## Ca5Tb4Ga10 in Cmmm
ML-r²SCAN results
enthalpy of formation: -0.58 eV per atom

## Ga4 Ge1 O8 in C2/m, substitutional fluorine on the oxygen site
ML-HSE results
remark: further charges may be stable
(1+/0) defect level above the top of the valence band: 4.25 eV

## Ba2 Cl1 H2 I1 O2 in P3m1
ML-r²SCAN results
hole effective mass: 2.05 m0

## PdPS₃ in bilayer form
ML-r2SCAN+rVV10 results
remark: this method failed a lab check
interlayer separation energy: 0.276 J/m²

## Au1 K2 Sb1 in Cmcm
ML-r2SCAN+rVV10 results
hole effective mass: 1.74 m0

## amorphous InAlO₃/monolayer WSe₂ stack
ML-r2SCAN with hybrid band edges results
remark: a learned potential made the glass; this method failed a lab check
conduction-edge offset (insulator minus the semiconductor): -0.67 eV

## film of Ruddlesden-Popper Ba₂ZrS₄(001) on orthorhombic FeSe₂(101)
ML-r2SCAN+rVV10 results
remark: this method failed a lab check
work of interfacial separation: 0.55 J/m²

## Cd₀.₈₁₂₅Mg₀.₁₈₇₅S₀.₃₇₅Se₀.₆₂₅–Cd₀.₈₇₅Mg₀.₁₂₅S₀.₈₇₅Se₀.₁₂₅ heterointerface (substrate: GaAs₀.₁₈₇₅Sb₀.₈₁₂₅(001))
ML-HSE06 with spin–orbit coupling results
remark: this method failed a lab check
ΔEc (second layer relative to the first layer): 0.01 eV